Approximate values from a learned model for possibly hypothetical materials.

[ML-r²SCAN] ThGa2 (Fd-3m): interband imaginary permittivity ε″ at 1.25 eV = 44.5
[ML-r²SCAN] LaPd4Pt (Cmmm): interband imaginary permittivity ε″ at 1.25 eV = 33.9
[ML-r²SCAN] Pt3RhRu8Sc12Sr4Y4 (R-3m): interband imaginary permittivity ε″ at 1.25 eV = 26.9
[ML-r²SCAN] La2Au3GaGe4 (P-4m2): interband imaginary permittivity ε″ at 1.25 eV = 30.1
[ML-r²SCAN] Ga2ScSiTi3 (Pmmm): interband imaginary permittivity ε″ at 1.25 eV = 27.8
[ML-r²SCAN] OPdSr4 (Cmcm): interband imaginary permittivity ε″ at 1.25 eV = 13.8
[ML-r²SCAN] Y2RhPd3Ga4 (P-4m2): interband imaginary permittivity ε″ at 1.25 eV = 23.8
[ML-r²SCAN] Al9CuSc (P63/mmc): interband imaginary permittivity ε″ at 1.25 eV = 65
[ML-r²SCAN] Ge4PdY2Zn3 (P-4m2): interband imaginary permittivity ε″ at 1.25 eV = 31.6
[ML-r²SCAN] AlS4Zn2Zr (P4/mmm): interband imaginary permittivity ε″ at 1.25 eV = 2.78
[ML-r²SCAN] Pd8Pt12Se5 (I4mm): interband imaginary permittivity ε″ at 1.25 eV = 42.0
[ML-r²SCAN] MnSi2Zr2 (P4/mbm): interband imaginary permittivity ε″ at 1.25 eV = 24.7